Machine-learning estimates, not calculations

| crystal | theory | remark | work of separation [J/m²] |
|---|---|---|---|
| film of NiMnSb(100) [F$\bar{4}$3m] on platinum(111) [Fm$\bar{3}$m] | ML-estimated r2SCAN+rVV10 | - | 3.8 |
| cerium(001) on magnesium gallate (001) | ML-estimated r2SCAN+rVV10 | this method failed a lab check: a work of adhesion's change between two substrates | 1.56 |
| potassium(110) on strontium oxide (001) | ML-estimated r2SCAN+rVV10 | this method failed a lab check: a work of adhesion's change between two substrates | 0.3 |
| Fm-3m HfB12(110) on Fm-3m Pt(111) | ML-estimated r2SCAN+rVV10 | - | 5.05 |
| film of palladium(111) [Fm$\bar{3}$m] on PtCoO$_2$(0001) [R$\bar{3}$m] | ML-estimated r2SCAN+rVV10 | - | 5.17 |
| film of zirconium diboride (10$\bar{1}$1) [P6/mmm] on indium antimonide (111)A [F$\bar{4}$3m] | ML-estimated r2SCAN+rVV10 | this method failed a lab check: work of separation | 1.72 |
| film of TbMg(110) [Pm$\bar{3}$m] on barium oxide (100) [Fm$\bar{3}$m] | ML-estimated r2SCAN+rVV10 | this method failed a lab check: work of separation | 0.94 |
| film of diplatinum silicide (112) [I4/mmm] on La$_2$BiO$_2$(103) [I4/mmm] | ML-estimated r2SCAN+rVV10 | - | 1.63 |
| film of iron monoboride (210) [Pnma] on strontium oxide (100) [Fm$\bar{3}$m] | ML-estimated r2SCAN+rVV10 | this method failed a lab check: work of separation | 0.9 |
| film of diniobium carbide (100) [Pnma] on ruthenium diantimonide (010) [Pnnm] | ML-estimated r2SCAN+rVV10 | this method failed a lab check: work of separation | 2.37 |
| film of gallium phosphide (110) [F$\bar{4}$3m] on germanium selenide (001) [Pnma] | ML-estimated r2SCAN+rVV10 | - | 0.49 |
| film of rubidium oxide (111) [Fm$\bar{3}$m] on zinc selenide (111)B [F$\bar{4}$3m] | ML-estimated r2SCAN+rVV10 | - | 1.23 |
| film of ruthenium(10$\bar{1}$0) [P6$_3$/mmc] on zirconium carbide (100) [Fm$\bar{3}$m] | ML-estimated r2SCAN+rVV10 | - | 3.29 |
| film of magnesium(10$\bar{1}$1) [P6$_3$/mmc] on gallium(111) [Cmce] | ML-estimated r2SCAN+rVV10 | - | 1.62 |
| film of hafnium pentatelluride (010) [Cmcm] on titanium aluminum carbide 312 (0001) [P6$_3$/mmc] | ML-estimated r2SCAN+rVV10 | - | 2.34 |
| P-6m2 MoP(10-11) on P42/mnm MgF2(100) | ML-estimated r2SCAN+rVV10 | this method failed a lab check: work of separation | 0.63 |
| film of cobalt(100) [Fm$\bar{3}$m] on Cu$_3$Al(001) [Pmmn] | ML-estimated r2SCAN+rVV10 | - | 3.69 |
| film of Cu$_2$SiSe$_3$(010) [Cc] on BaSiN$_2$(010) [Cmce] | ML-estimated r2SCAN+rVV10 | - | 0.57 |
| film of strontium hafnate (001) [Pnma] on barium zinc fluoride (010) [Cmc2$_1$] | ML-estimated r2SCAN+rVV10 | - | 1.08 |
| Pnma YAlO3(100) on Pnma YF3(010) | ML-estimated r2SCAN+rVV10 | - | 1.46 |
| film of technetium(10$\bar{1}$1) [P6$_3$/mmc] on chromium dioxide (100) [P4$_2$/mnm] | ML-estimated r2SCAN+rVV10 | - | 2.78 |
| film of Mo$_3$Ge(100) [Pm$\bar{3}$n] on TbMg(100) [Pm$\bar{3}$m] | ML-estimated r2SCAN+rVV10 | - | 3.09 |
| aluminum(111) on Y-terminated yttrium diboride (11$\bar{2}$1) | ML-estimated r2SCAN+rVV10 | this method has passed no lab check, and failed one on pairs that react | 1.9 |
| film of titanium monoboride (001) [Pnma] on indium arsenide (100) [F$\bar{4}$3m] | ML-estimated r2SCAN+rVV10 | this method failed a lab check: work of separation | 2.74 |